According to an ML model of the study of adsorption in HSE06 (starting from r2SCAN's structures), scandium phosphide(100) [No. 225] has an adsorption energy E_ads of CO calculated with the HSE06 hybrid functional of -0.47 eV. According to ML-r2SCAN with HSE06's shift, amorphous Al₀.₄₆Y₀.₃Si₀.₂₄O₁.₆₂ (remark: a learned potential made the glass; this method failed a lab check) has an estimated Tauc band gap of 6.12 eV.